Calculated results with some random noise added

rutile germanium oxide, sulfur–vacancy pair moving on the oxygen sublattice, q=0
functional: approximate DFT (r2SCAN)
three-dimensional migration energy: 3.19 eV